Li₂S(111)/GaSb(110) junction / ML-r2SCAN+rVV10 / smallest cross-interface atomic separation 2.9 Å
AlGa₃₅N₃₆ (space group #156) / ML-hybrid DFT (HSE06) / linear birefringence 0.01
ordered Sr₂Mg₀.₄Cd₀.₆N₂ (space group #7), absolute temperature 300 K / ML-DFT (r2SCAN) / four-phonon scattering as a percentage of all scattering of heat-carrying phonons 7
Zr2Sc3Mn (space group Pmm2) / ML-DFT (r2SCAN) / width of the hyperbolic region 0.00 eV